Surrogate-model predictions

Compound & Functional & Remark & Result \\
\hline
Pmn21 Cu3PSe4(110) on Pmn21 Cu3AsS4(110) & surrogate r2SCAN+rVV10 & - & work of separation (WoS) 0.66 J/m² \\
YPt$_{3}$(111)/PdHg(110) & surrogate r2SCAN+rVV10 & - & work of separation (WoS) 2.51 J/m² \\
Fm-3m TiC(100) on Pm-3m CsPbF3(100) & surrogate r2SCAN+rVV10 & this method failed a lab check: work of separation & work of separation (WoS) 0.81 J/m² \\
Zr(0001)/Ba$_{2}$ZnSb$_{2}$(110) & surrogate r2SCAN+rVV10 & this method failed a lab check: work of separation & work of separation (WoS) 1.25 J/m² \\
Ru$_{2}$Si(001)/TaAs(101) & surrogate r2SCAN+rVV10 & - & work of separation (WoS) 3.87 J/m² \\
Ac(100)/Ca$_{3}$Ti$_{2}$O$_{7}$(100) & surrogate r2SCAN+rVV10 & this method failed a lab check: work of separation & work of separation (WoS) 1.49 J/m² \\
LaPt$_{2}$(110)/Be(0001) & surrogate r2SCAN+rVV10 & - & work of separation (WoS) 3.15 J/m² \\
TbHg(110)/rhombohedral Al$_{2}$O$_{3}$(01$\bar{1}$2) & surrogate r2SCAN+rVV10 & this method failed a lab check: work of separation & work of separation (WoS) 1.61 J/m² \\
P-31m Ta2N(10-10) on I4/m Ti5Te4(110) & surrogate r2SCAN+rVV10 & - & work of separation (WoS) 1.92 J/m² \\
Ce(001)/Pd$_{2}$Si(10$\bar{1}$1) interface & surrogate r2SCAN+rVV10 & this method has passed no lab check, and failed one on pairs that react & interfacial cleavage energy 3.14 J/m² \\
TiAl(101)/SiO$_{2}$(100) (P4$_{1}$2$_{1}$2) & surrogate r2SCAN+rVV10 & this method failed a lab check: work of separation & work of separation (WoS) 2.63 J/m² \\
Ag(001) on PtSi(011) (MnP structure) & surrogate r2SCAN+rVV10 & this method has passed no lab check, and failed one on pairs that react & interfacial cleavage energy 2.17 J/m² \\
TiS$_{3}$(001)/NdScO$_{3}$(001) & surrogate r2SCAN+rVV10 & - & work of separation (WoS) 0.68 J/m² \\
F-43m BeS(100) on Fm-3m K2SnCl6(100) & surrogate r2SCAN+rVV10 & - & work of separation (WoS) 0.52 J/m² \\
LaZn$_{5}$(0001)/TbMg(111) & surrogate r2SCAN+rVV10 & - & work of separation (WoS) 2.63 J/m² \\
NbO(110)/Mo$_{3}$B$_{2}$(201) & surrogate r2SCAN+rVV10 & - & work of separation (WoS) 3.28 J/m² \\
Mo$_{3}$Al$_{2}$C(100)/fcc Co(100) & surrogate r2SCAN+rVV10 & - & work of separation (WoS) 4.42 J/m² \\
ThSe(100)/TiAl(101) & surrogate r2SCAN+rVV10 & - & work of separation (WoS) 1.78 J/m² \\
hexagonal Co(10$\bar{1}$1)/Sn(110) & surrogate r2SCAN+rVV10 & - & work of separation (WoS) 2.54 J/m² \\
Bi$_{2}$Te$_{3}$(0001)/SrTiO$_{3}$(110) & surrogate r2SCAN+rVV10 & - & work of separation (WoS) 0.3 J/m² \\
Mo$_{3}$Te$_{4}$(11$\bar{2}$0)/VB$_{2}$(10$\bar{1}$1) & surrogate r2SCAN+rVV10 & - & work of separation (WoS) 0.69 J/m² \\
Cr$_{2}$AlC(10$\bar{1}$0)/Fe$_{3}$Al(110) & surrogate r2SCAN+rVV10 & - & work of separation (WoS) 3.6 J/m² \\
Co$_{2}$FeAl(100)/ZrTe(11$\bar{2}$0) & surrogate r2SCAN+rVV10 & - & work of separation (WoS) 2.81 J/m² \\
Hf$_{3}$Si$_{2}$(100)/BaTiF$_{6}$(10$\bar{1}$0) & surrogate r2SCAN+rVV10 & this method failed a lab check: work of separation & work of separation (WoS) 1.51 J/m² \\